Estimated by a model fitted to DFT

surrogate HSE06 hybrid DFT gives F on O's site next to interstitial Li in HfO2 (space group Pca21) a binding energy (positive if they attract) (F_O(-1) + Li_i(-2) → F_O–Li_i(-3)) of 0.93 eV.

estimated HSE06 hybrid DFT gives a hydrogen interstitial defect next to potassium at the hafnium position in ordered Hf0.5Zr0.5O2 (space group Pc, #7) (an ordered alloy) (remark: shallow levels aren't counted) a transition level above valence band (+2/+1) of 0.88 eV.

estimated HSE06 hybrid DFT gives a silicon-site vacancy next to chlorine at the silicon position in zinc-blende SiC a binding energy (positive if they attract) (between neutral defects) of 2.77 eV.

ML-predicted HSE06 hybrid DFT gives molybdenum at the zinc position next to chlorine at the selenium position in zinc-blende ZnSe (space group F-43m, #216) a binding energy (positive if they attract) (Cl_Se(+1) + Mo_Zn(-1) → Cl_Se–Mo_Zn(0)) of 0.87 eV.

ML-predicted HSE06 hybrid DFT gives the bismuth–vacancy pair in C (space group Fd-3m, #227) a binding energy (positive if they attract) (Bi_C(+1) + v_C(0) → Bi_C–v_C(+1)) of 8.95 eV.

surrogate HSE06 hybrid DFT gives Ba_{i} migration in tetragonal SrTiO3 (space group I4/mcm, #140) (q = +2) a migration barrier of 1.71 eV.

estimated HSE06 hybrid DFT gives titanium at the tungsten position next to phosphorus at the selenium position in 2H-WSe2 a binding energy (positive if they attract) (Fermi level at the conduction band's bottom) of -1.18 eV.

surrogate HSE06 hybrid DFT gives diffusion of the Se_{Ge}-V_{Ge} complex in diamond-cubic Ge (space group Fd-3m, #227) (q = +2) a migration barrier of 1.5 eV.

ML-estimated HSE06 hybrid DFT predicts that a nitrogen self-interstitial next to beryllium at the aluminum position in wurtzite AlN (remark: shallow levels aren't counted) has a transition level below conduction band (0/-1) of 2.63 eV.

ML-HSE06 hybrid DFT predicts that Cl on O's site next to La on Al's site in θ-Al2O3 (space group C2/m) has a binding energy (positive if they attract) (Cl_O(+1) + La_Al(0) → Cl_O–La_Al(+1)) of 0.52 eV.

surrogate HSE06 hybrid DFT gives tungsten at the gallium position next to magnesium at the gallium position in zinc-blende GaAs (remark: shallow levels aren't counted) a transition level above valence band (+2/+1) of 0.42 eV.

ML-estimated r2SCAN meta-GGA predicts that As_{i} migration in rutile SnO2 (space group P4_2/mnm, #136) (q = -1) has a migration barrier of 0.94 eV.

ML-estimated HSE06 hybrid DFT predicts that a lithium interstitial defect next to aluminum at the titanium position in rutile TiO2 (remark: shallow levels aren't counted) has a transition level above valence band (+1/0) of 0.35 eV.

surrogate HSE06 hybrid DFT gives a fluorine interstitial defect next to barium at the zirconium position in monoclinic ZrO2 (space group P2_1/c, #14) a binding energy (positive if they attract) (Ba_Zr(0) + F_i(0) → Ba_Zr–F_i(0)) of 1.53 eV.

ML-estimated HSE06 hybrid DFT gives phosphorus at the nitrogen position next to manganese at the gallium position in wurtzite GaN (remark: shallow levels aren't counted) a transition level above valence band (+1/0) of 1.03 eV.

ML-predicted HSE06 hybrid DFT gives lithium at the indium position next to germanium at the indium position in bixbyite In2O3 (space group Ia-3, #206) a binding energy (positive if they attract) (between neutral defects) of 2.3 eV.

ML-HSE06 hybrid DFT predicts that Na on Si's site next to interstitial N in alpha-quartz SiO2 (space group P3221) (remark: shallow levels aren't counted) has a transition level above valence band (0/-1) of 2.65 eV.

ML-estimated HSE06 hybrid DFT predicts that tungsten at the silicon position next to tin at the zirconium position in zircon-type ZrSiO4 (remark: shallow levels aren't counted) has a transition level above valence band (0/-1) of 4.83 eV.

ML-HSE06 hybrid DFT gives an yttrium-site vacancy next to tin at the yttrium position in cubic Y2O3 (remark: shallow levels aren't counted) a transition level above valence band (+1/-2) of 1.68 eV.

ML-predicted r2SCAN meta-GGA gives diffusion of the As_{Si}-V_{Si} complex in diamond-cubic Si (space group Fd-3m, #227) (q = -2) a migration barrier of 1.16 eV.

surrogate HSE06 hybrid DFT gives lithium at the silicon position next to boron at the silicon position in β-Si3N4 (remark: shallow levels aren't counted) a transition level above valence band (-1/-2) of 1.72 eV.

surrogate HSE06 hybrid DFT predicts that a hydrogen interstitial defect next to beryllium at the tungsten position in 2H-WS2 (remark: shallow levels aren't counted) has a transition level above valence band (-1/-2) of 1.05 eV.

ML-predicted HSE06 hybrid DFT gives N on O's site next to Ti on Ge's site in rutile GeO2 (space group P42/mnm) a binding energy (positive if they attract) (Fermi level at the conduction band's bottom) of -0.16 eV.

surrogate HSE06 hybrid DFT predicts that zinc at the lanthanum position next to yttrium at the lanthanum position in hexagonal La2O3 has a binding energy (positive if they attract) (Y_La(0) + Zn_La(0) → Y_La–Zn_La(0)) of 0.15 eV.

surrogate HSE06 hybrid DFT gives Nb on Ga's site next to interstitial Fe in β-Ga2O3 (space group C2/m) a binding energy (positive if they attract) (between neutral defects) of 0.27 eV.

estimated HSE06 hybrid DFT predicts that an oxygen interstitial defect next to an aluminum-site vacancy in cubic AlAs (remark: shallow levels aren't counted) has a transition level above valence band (-1/-2) of 1.36 eV.

estimated HSE06 hybrid DFT gives Br on O's site next to a vacancy of Sc in cubic Sc2O3 (space group Ia-3) a binding energy (positive if they attract) (between neutral defects) of 6.34 eV.

estimated HSE06 hybrid DFT predicts that carbon at the tellurium position next to silver at the cadmium position in zinc-blende CdTe has a binding energy (positive if they attract) (Ag_Cd(0) + C_Te(-2) → Ag_Cd–C_Te(-2)) of 0.1 eV.

ML-HSE06 hybrid DFT gives W on Mo's site next to Zn on Mo's site in 2H-MoS2 (space group P63/mmc) a binding energy (positive if they attract) (W_Mo(0) + Zn_Mo(-3) → W_Mo–Zn_Mo(-3)) of -0.08 eV.

ML-predicted HSE06 hybrid DFT gives a manganese interstitial defect next to a fluorine interstitial defect in zinc-blende Si0.5Ge0.5 (an ordered alloy) a binding energy (positive if they attract) (between neutral defects) of 1.57 eV.

ML-estimated HSE06 hybrid DFT gives a hydrogen interstitial defect next to yttrium at the zinc position in wurtzite ZnO a binding energy (positive if they attract) (Y_Zn(+1) + H_i(+1) + 2 e⁻ → Y_Zn–H_i(0)) of -0.24 eV.

surrogate HSE06 hybrid DFT predicts that silicon at the calcium position next to oxygen at the fluorine position in CaF2 (space group Fm-3m, #225) has a binding energy (positive if they attract) (O_F(-1) + Si_Ca(0) → O_F–Si_Ca(-1)) of 0.95 eV.